Estimates, from a fitted model

# ML-estimated maximum zone-centre phonon frequency [THz]; ML-estimated Debye temperature Θ_D [K]; ML-estimated volume per atom [Å³]; ML-estimated point of fusion [kelvins]; ML-estimated linear thermal expansion coefficient [10⁻⁶ K⁻¹]
CsMgTe3As3 8.92 150 33.1 890 21.7
I41/a AgLa(WO4)2 27.0 280 13.99 1405 9.9
NaLuTe2 4.75 190 30.5 1578 18.6
NaBeH3 52.9 590 9.83 667 30.0
Li7Hf2Fe3O12 21.0 530 9.52 1559 13.5
R-3 I3N 23.8 100 36.7 305 39.6
Mn2RhC2 24.7 460 10.23 1587 10.8
Ca2ZnO2Cl2 16.6 380 16.58 1365 17.2
P-3m1 Cs2Si2Pt 19.5 170 32.2 1124 24.5
NaTe(GeO3)2 26.5 360 13.60 1145 13.1
BaSnTe3 5.62 150 36.3 1056 17.6
Fe1.7Y0.3O3 20.8 570 10.55 1755 9.4
ordered BeSn0.5Ge0.5P2 18.0 480 18.55 1477 5.4
La1.8Eu0.2Ti2O7 24.1 480 12.39 1989 10.4
LiInGe 7.59 310 20.7 861 17.3
Mg2AsPO7 36.2 600 11.21 1507 6.8
Bi0.92Ce0.08TeBr 4.86 140 34.0 815 20.9
Si2AgBiSe6 15.2 180 25.1 1008 12.8
Sr(CoO2)2 20.7 420 11.84 1757 9.4
Na2CuBr4 7.75 160 27.3 624 33.1
scandium arsenate (ScAsO4) 27.4 580 11.30 1714 6.1
YFe3B4O12 39.0 580 9.82 1490 7.1
LiCuO2 19.2 460 9.55 1146 17.9
LiBr0.85Cl0.15 6.21 270 20.4 805 48.4